compound, method, remark, work of separation (WoS) [J m-2]
K(110) on ZnWO4(010) (wolframite structure), ML-r2SCAN+rVV10, this method failed a lab check, 0.76